Surrogate-model predictions

## cubic TbHg(100)/cubic LaTe(100) interface
ML-estimated r²SCAN+rVV10 results
work of interfacial separation: 1.5 J m-2

## Fm-3m SrO(100) on P42/mmc PtS(001)
ML-estimated r²SCAN+rVV10 results
work of interfacial separation: 0.5 J m-2

## trigonal Ti3O(0001)/hexagonal Ni3N(0001) interface
ML-estimated r²SCAN+rVV10 results
work of interfacial separation: 6.2 J m-2

## Ti-ended tetragonal perovskite-type PbTiO3(100)–CuPd(110) interface
ML-estimated r²SCAN+rVV10 results
remark: this method failed a lab check: a work of adhesion's change between two substrates
work of separation (WoS): 1.4 J m-2

## cubic Cs2TeBr6(100)/cubic CaO(100) interface
ML-estimated r²SCAN+rVV10 results
work of interfacial separation: 0.2 J m-2

## cubic V3Si(100)/cubic Cs2PbCl6(100) interface
ML-estimated r²SCAN+rVV10 results
remark: this method failed a lab check: work of separation
work of interfacial separation: 0.8 J m-2

## cubic Co2MnGa(100)/rhombohedral Ca2AsI(10-14) interface
ML-estimated r²SCAN+rVV10 results
remark: this method failed a lab check: work of separation
work of interfacial separation: 1.5 J m-2

## cubic LaMg2(111)/tetragonal Hf2Ge(211) interface
ML-estimated r²SCAN+rVV10 results
work of interfacial separation: 2.3 J m-2